Neural-network predictions (not calculations).

At the ML-r²SCAN level, Sr2MgBeGe4P8 in I-4, #82 shows an energy-harvesting figure of merit FOM_max of 0.9 GPa.
At the ML-r²SCAN level, MgTiSiHgO6 in Pmc21, #26 shows an energy-harvesting figure of merit FOM_max of 7.6 GPa.
According to ML-r²SCAN, La2MgZr3O10 in I-4m2, #119 has an energy-harvesting figure of merit FOM_max of 0.0 GPa.
At the ML-r²SCAN level, NaSrY2GaO6 in P41212 shows an energy-harvesting figure of merit FOM_max of 0.1 GPa.
According to ML-r²SCAN, copper dichromate (CuCr2O7) in P21, #4 has an energy-harvesting figure of merit FOM_max of 0.9 GPa.
According to ML-r²SCAN, CaZn2CrN4 in Pmn21, #31 has an energy-harvesting figure of merit FOM_max of 7.9 GPa.
At the ML-r²SCAN level, Mg4CdTe5 in I-4m2 shows an energy-harvesting figure of merit FOM_max of 0.3 GPa.
At the ML-r²SCAN level, RuSeS in P213, #198 shows an energy-harvesting figure of merit FOM_max of 0.0 GPa.